At the ML-r²SCAN+rVV10 shifted to the HSE06 gap level, monoclinic C14H10CdZr6O6 in #15 shows an estimated onset above band gap of 0.20 eV.

At the ML-r²SCAN+rVV10 shifted to the HSE06 gap level, ScAgTe2 in C2/c shows an estimated onset above band gap of 0.47 eV.

According to ML-r²SCAN+U shifted to the HSE06 gap, monoclinic Sr2ScMoO6 in #12 has an estimated onset above band gap of 1.51 eV.

According to ML-r²SCAN+rVV10 shifted to the HSE06 gap, C11H13N2O5PFe in P21 has an estimated onset above band gap of 0.04 eV.

At the ML-r²SCAN+rVV10 shifted to the HSE06 gap level, hexagonal K2S2 in #189 shows an estimated onset above band gap of 1.26 eV.

At the ML-r²SCAN shifted to the HSE06 gap level, monoclinic Si3Hg3As2P4O24 in #12 shows an estimated onset above band gap of 0.72 eV.

According to ML-r²SCAN+rVV10 shifted to the HSE06 gap, orthorhombic PbInI2Cl in #63 has an estimated onset above band gap of 0.23 eV.

At the ML-r²SCAN shifted to the HSE06 gap level, monoclinic Cs7BaH2Br14 in #12 shows an estimated onset above band gap of 0.08 eV.

According to ML-r²SCAN+rVV10 shifted to the HSE06 gap, orthorhombic RbMgCuSe2 in #67 has an estimated onset above band gap of 0.33 eV.

According to ML-r²SCAN shifted to the HSE06 gap, LiNd2OsO6 in P21/c (remark: 4f levels left out) has an estimated onset above band gap of 0.17 eV.

According to ML-r²SCAN shifted to the HSE06 gap, monoclinic K2Ge6O13 in #12 has an estimated onset above band gap of 0.50 eV.

At the ML-r²SCAN+U shifted to the HSE06 gap level, orthorhombic Co7Cu15Si7O29 in #65 shows an estimated onset above band gap of 0.23 eV.

At the ML-r²SCAN+rVV10 shifted to the HSE06 gap level, monoclinic ordered In2Te0.5S2.5 in #12 shows an estimated onset above band gap of 0.43 eV.

According to ML-r²SCAN+U shifted to the HSE06 gap, Mg3Fe2O6 in I4/mmm has an estimated onset above band gap of 0.60 eV.

According to ML-r²SCAN+rVV10 shifted to the HSE06 gap, Na2CdGe2S6 in I4/mcm has an estimated onset above band gap of 0.44 eV.

According to ML-r²SCAN+rVV10 shifted to the HSE06 gap, rhombohedral Sr6N2Te3 in #167 has an estimated onset above band gap of 0.18 eV.

According to ML-r²SCAN+rVV10 shifted to the HSE06 gap, orthorhombic P2Se5 in #43 has an estimated onset above band gap of 0.11 eV.

At the ML-r²SCAN+U shifted to the HSE06 gap level, orthorhombic MgZnW4O10 in #38 shows an estimated onset above band gap of 0.22 eV.

At the ML-r²SCAN+U shifted to the HSE06 gap level, triclinic Ra6Mn2CuO9 in #2 shows an estimated onset above band gap of 0.15 eV.

According to ML-r²SCAN+rVV10 shifted to the HSE06 gap, orthorhombic Fr2CaCdBi2 in #72 has an estimated onset above band gap of 0.21 eV.

According to ML-r²SCAN+U shifted to the HSE06 gap, monoclinic CsCoAs2O7 in #5 has an estimated onset above band gap of 0.08 eV.

At the ML-r²SCAN+rVV10 shifted to the HSE06 gap level, monoclinic Na4SiSnS6 in #14 shows an estimated onset above band gap of 0.16 eV.

According to ML-r²SCAN shifted to the HSE06 gap, tetragonal LaBiV2O8 in #119 has an estimated onset above band gap of 0.18 eV.

At the ML-r²SCAN+rVV10 shifted to the HSE06 gap level, rhombohedral LaClBrF in #160 shows an estimated onset above band gap of 0.09 eV.

At the ML-r²SCAN+rVV10 shifted to the HSE06 gap level, (BiH4)2Al5 in P21/c shows an estimated onset above band gap of 0.28 eV.

According to ML-r²SCAN shifted to the HSE06 gap, K3InF6 in P21/c has an estimated onset above band gap of 0.29 eV.

At the ML-r²SCAN shifted to the HSE06 gap level, Na2W2O7 in P-1 shows an estimated onset above band gap of 0.12 eV.

At the ML-r²SCAN+rVV10 shifted to the HSE06 gap level, monoclinic Cs2K4La3Y3Te12 in #4 shows an estimated onset above band gap of 0.54 eV.

At the ML-r²SCAN+rVV10 shifted to the HSE06 gap level, monoclinic Na2AsSe2S in #12 shows an estimated onset above band gap of 0.29 eV.

According to ML-r²SCAN shifted to the HSE06 gap, orthorhombic La3SbO7 in #62 has an estimated onset above band gap of 0.47 eV.

According to ML-r²SCAN shifted to the HSE06 gap, trigonal Ba2Cu2AlF11 in #145 has an estimated onset above band gap of 0.02 eV.

At the ML-r²SCAN+rVV10 shifted to the HSE06 gap level, rhombohedral ZrZnHgI2Cl6 in #148 shows an estimated onset above band gap of 0.14 eV.